# Values estimated by a neural network for known or invented materials (not first-principles results)

Crystal; Symmetry; Theory; Result
tetragonal Y2BiO2 (yttrium bismuth oxide); I4/mmm; ML-r²SCAN+rVV10, from the Fermi surface; mean plasma frequency 4.9 eV
trigonal Ba-Ca-La compound Ba2Ca4La; P3m1; ML-r2SCAN; plasma frequency 1.1 eV
tetragonal V4SnCAs; I4mm; ML-r2SCAN; plasma frequency 2.2 eV
cubic Fe-Mg-Ag compound FeMg16Ag12; I-43m; ML-r2SCAN; plasma frequency 4.6 eV